Surrogate-model predictions

Within ML-predicted r²SCAN+rVV10, a film of Th2N2Te(101) [I4/mmm] on TlAgTe(100) [Pnma] is found to have an ideal work of separation (W_sep) of 0.79 J m-2.

a film of strontium orthovanadate (01-12) [R-3m] on zirconium triselenide (001) [P2_1/m] was studied in ML-predicted r²SCAN+rVV10, where its ideal work of separation (W_sep) equals 0.32 J m-2.